Y3O4Br (#63), point defect Mg_Y by ML-HSE06 hybrid DFT (remark: further charges may be stable) -> (0/−1) charge transition level above the VBM 0.93 eV